Q: What does ML-r2SCAN + SOC give for Lu<sub>3</sub>HfAg<sub>2</sub>TeRuO<sub>13</sub> in P1?
A: The valence spin splitting is 11.4 meV.

Task: estimate the ML-r2SCAN + SOC result for Rb<sub>2</sub>Na<sub>2</sub>CeS<sub>4</sub> in P-3m1.
Answer: valence spin splitting 0.0 meV

Q: What does ML-r2SCAN + SOC give for Cs<sub>3</sub>La<sub>2</sub>PuS<sub>6</sub> in C2/m?
A: The valence spin splitting is 0.0 meV.

Q: What does ML-r2SCAN + SOC give for K<sub>3</sub>Hf<sub>2</sub>P<sub>5</sub>S<sub>18</sub> in Cc?
A: The valence spin splitting is 0.5 meV.